Predictions of a model fitted to DFT for materials that may not exist

ML-r²SCAN with HSE06's shift predicts that a-Al0.54Si0.3B0.16O0.895N0.503 (remark: a learned potential made the glass; this method failed a lab check) has a predicted optical gap E_opt from Tauc extrapolation of 5.20 eV.
ML-r²SCAN with HSE06's shift predicts that amorphous Si63K37 oxide (remark: a learned potential made the glass; this method failed a lab check) has a predicted optical gap E_opt from Tauc extrapolation of 5.88 eV.
ML-r²SCAN with HSE06's shift predicts that amorphous 44.3HfO2-42GeO2-13.6P2O5 (mol%) (remark: a learned potential made the glass; this method failed a lab check) has a predicted optical gap E_opt from Tauc extrapolation of 5.61 eV.
ML-r²SCAN with HSE06's shift predicts that amorphous As17Sn83 (remark: a learned potential made the glass; this method failed a lab check) has a predicted optical gap E_opt from Tauc extrapolation of 0.33 eV.
ML-r²SCAN with HSE06's shift gives amorphous Si36Al36Ca28 oxide (remark: a learned potential made the glass; this method failed a lab check) a predicted optical gap E_opt from Tauc extrapolation of 6.22 eV.
ML-r²SCAN with HSE06's shift gives amorphous 33.1Ta2O5-20.8La2O3-32.3HfO2-13.8ZrO2 (mol%) (remark: a learned potential made the glass; this method failed a lab check) a predicted optical gap E_opt from Tauc extrapolation of 4.99 eV.
ML-r²SCAN with HSE06's shift gives amorphous 62.8SiO2-28.2B2O3-9ZnO (mol%) (remark: a learned potential made the glass; this method failed a lab check) a predicted optical gap E_opt from Tauc extrapolation of 6.83 eV.
ML-r²SCAN with HSE06's shift gives amorphous 72TeO2-14.3La2O3-13.7ZrO2 (mol%) (remark: a learned potential made the glass; this method failed a lab check) a predicted optical gap E_opt from Tauc extrapolation of 3.78 eV.
ML-r²SCAN with HSE06's shift predicts that a-Al0.53Hf0.3Zr0.17O1.219N0.344 (remark: a learned potential made the glass; this method failed a lab check) has a predicted optical gap E_opt from Tauc extrapolation of 4.11 eV.
ML-r²SCAN with HSE06's shift gives amorphous Zn43Ge35Al16Hf6 oxide (remark: a learned potential made the glass; this method failed a lab check) a predicted optical gap E_opt from Tauc extrapolation of 3.72 eV.
ML-r²SCAN with HSE06's shift gives amorphous Si96Zn4 oxynitride with 18% N (remark: a learned potential made the glass; this method failed a lab check) a predicted optical gap E_opt from Tauc extrapolation of 5.60 eV.
ML-r²SCAN with HSE06's shift predicts that amorphous 66.7ZrO2-29.2HfO2-4.2La2O3 (mol%) (remark: a learned potential made the glass; this method failed a lab check) has a predicted optical gap E_opt from Tauc extrapolation of 5.18 eV.